Estimates, from a fitted model

For each compound: ML-estimated volume per atom V₀ [Å^3]; ML-estimated Debye temperature Θ_D [kelvin]; ML-estimated formation energy [eV atom⁻¹]
Sr5In2: 41.3, 167, -0.33
MgSn0.16Mn1.84O4: 10.98, 547, -2.35
Sr6Cu6H15NO5: 12.03, 357, -0.94
Hg4Co: 21.1, 125, 0.07
K4LiTe4H3S16: 24.3, 196, -0.46
Ge2PC6NCl2F18: 15.82, 170, -1.72
SrMg2H16Br6O8: 13.48, 267, -1.37
Ba6Li2Cr2N8O: 17.76, 283, -1.12
La2Bi: 33.5, 181, -0.88
FeH16Se3SnC4N4: 11.54, 253, -0.19
Lu2MnB6: 10.00, 663, -0.72
Cd3Te2BrF: 27.4, 147, -0.97
Ba(O3)Cl (P21/m): 17.32, 245, -1.51
hexagonal Ag5Pb3 (P63/mcm): 21.4, 147, 0.04
monoclinic AlF11MnC3O (C2/c): 14.09, 293, -2.40
Hf(VO4)F: 14.09, 371, -3.12
triclinic Ca14H8Cd3N10S6 (P-1): 16.34, 348, -1.14
MoPbSe2O8: 14.70, 263, -1.34
Mg2Cu3Si3PbO12: 11.28, 507, -2.32
orthorhombic K3NbS4 (Pnma): 29.2, 203, -1.40
CaFe4O7: 11.23, 522, -1.99
AlCdIn2CuSe5: 25.8, 208, -0.67
ZrGaPd2: 16.24, 199, -0.78
KBaGa3F12 (C2/c): 13.55, 321, -3.24
ErSi4Bi4ClO15: 14.45, 357, -2.41
B2CCo2Tm0.75Sm0.25: 10.77, 466, -0.49
SrSnAs3: 25.8, 222, -0.56
Cu2Si4Rh5: 13.12, 387, -0.63
La2S2O9: 13.15, 406, -2.73
orthorhombic Ba2CuGe2O6Cl2 (Cmce): 18.01, 287, -2.26
SmSiIr: 19.25, 246, -1.04
Na0.25Li0.75F: 9.38, 613, -3.15